orthorhombic Pd<sub>9</sub>In<sub>3</sub>Sc<sub>2</sub>Mg<sub>13</sub>Hf<sub>8</sub> (#47) by ML-r²SCAN → predicted VBM–CBM gap 0.00 eV
interface between NiV and a-ZrO<sub>2</sub>, interfacial oxygen 2 nm⁻² by ML-r²SCAN (remark: a learned potential made the glass; this method failed a lab check) → EWF 4.12 eV